Surrogate-model predictions

| Compound | Functional | Remark | Result |
|---|---|---|---|
| Pt2Si3(0001)/Sm(0001) interface | ML-estimated r2SCAN+rVV10 | - | work of interfacial separation 3.5 J/m^2 |
| LaZn(110)/Cu2SnTe3(010) interface | ML-estimated r2SCAN+rVV10 | - | work of interfacial separation 1.55 J/m^2 |
| hexagonal La(0001)/Co2Al9(101) interface | ML-estimated r2SCAN+rVV10 | - | work of interfacial separation 2.94 J/m^2 |
| WC(10-10)/In4Te3(010) interface | ML-estimated r2SCAN+rVV10 | this method failed a lab check: work of separation | work of interfacial separation 0.82 J/m^2 |
| Nb2C(100)/ZrRh3(100) interface | ML-estimated r2SCAN+rVV10 | - | work of interfacial separation 4.38 J/m^2 |
| Hf2Ge(211)/V2B3(010) interface | ML-estimated r2SCAN+rVV10 | - | work of interfacial separation 4.29 J/m^2 |
| film of Be(0001) on HfO2(111) (baddeleyite structure) | ML-estimated r2SCAN+rVV10 | this method failed a lab check: a work of adhesion's change between two substrates | work of separation (WoS) 1.09 J/m^2 |
| film of AgMg(110) on TiB(210) (FeB structure) | ML-estimated r2SCAN+rVV10 | this method has passed no lab check, and failed one on pairs that react | work of separation (WoS) 2.37 J/m^2 |